Properties predicted by machine learning for possibly hypothetical materials (not calculations).

1. indium(110) contact on cubic germanium telluride (100), coincidence cell 2: ML-r2SCAN+rVV10 with HSE06 band edges (remark: this method failed a lab check) electron barrier 0.30 eV